* amorphous 66.3TiO₂–12.4Al₂O₃–21.3SiO₂ (mol%): ML-r²SCAN (remark: a learned potential made the glass) estimated gap with tail states 2.91 eV
* Ag(111)/1L PdSe₂: ML-r2SCAN+rVV10 unrelaxed work of separation 0.99 J/m²
* NbCrN/Si(111) stack: ML-r2SCAN with HSE06 band edges (remark: this method failed a lab check) electron barrier 0.45 eV
* Rb₂BaSiO₄ (No. 12), (001)-oriented surface, from the bulk band edges: ML-r²SCAN ionization potential 3.12 eV
* AgCO₂ (No. 14), (11-3)-oriented surface: ML-r2SCAN+rVV10 ionization potential 6.00 eV
* Cs3Au3Bi2 (R-3m): ML-r2SCAN+rVV10 shear modulus 7.3 GPa
* CsNiF₃ (No. 221), for T = 300 K: ML-r²SCAN isotopically pure lattice thermal conductivity 4.2 W/(m K)
* C₁₄H₁₅N₅O₄ (No. 2): ML-HSE estimated band gap 3.04 eV
* omega-phase Ti, isolated Sr impurity: ML-r²SCAN heat of solution from its element 3.41 eV
* ordered Ge₀.₈₇₅Si₀.₁₂₅O₂ (No. 3): ML-r²SCAN hole mass 8.9 m_e
* Ag(001) on Pd2Si(0001) (Fe2P structure): ML-r2SCAN+rVV10 (remark: this method failed a lab check) work of separation 2.27 J/m²
* Na₂PbGeCl₆ (No. 146): ML-HSE estimated band gap 4.24 eV
* ScNi₂/CdSe(0001) stack: ML-r²SCAN interface energy -0.29 J/m²
* K₂₄S₈ClF₇ (No. 146): ML-r²SCAN formation energy -1.86 eV/atom
* a-Ge₂₈Sb₆As₈Se₃₇Te₂₁: ML-HSE (remark: a learned potential made the glass) estimated gap without tail states 1.67 eV
* glassy silicon aluminum calcium oxynitride (Al/(Si+Al+Ca) = 0.31, Ca/(Si+Al+Ca) = 0.12, N/(N+O) = 0.95): ML-r2SCAN+rVV10 (remark: a learned potential made the glass) Young's modulus 212 GPa
* Sn2GeMo3O12 (C2/c): ML-HSE static dielectric constant 18.3
* Cs₂NdTbTe₄ (No. 51), Nd/Cs site exchange, charge: 0: ML-r²SCAN energy to exchange two nearby atoms 2.13 eV
* ordered Mg₀.₁₂₅Cd₀.₈₇₅Te (No. 216), (100)-oriented surface, from the bulk band edges: ML-r2SCAN+rVV10 ionization potential 5.46 eV
* CaCuSF (P4/nmm): ML-DD-r2SCANH with spin-orbit coupling estimated band gap 3.42 eV
* tetragonal TiAl₃(112) on a monoclinic CuAl(001) substrate: ML-r2SCAN+rVV10 (remark: this method failed a lab check) work of separation 2.83 J/m²
* Ho3Y (P-6m2): ML-r²SCAN (remark: 4f levels left out) estimated band gap 0.00 eV
* Tl(0001) on rock salt-structured HfN(001): ML-r2SCAN+rVV10 (remark: this method failed a lab check) work of separation 1.33 J/m²
* a-As₃₄Ge₁₂Se₃₃Te₂₁: ML-r2SCAN+D3 (remark: a learned potential made the glass) formation energy 0.00 eV/atom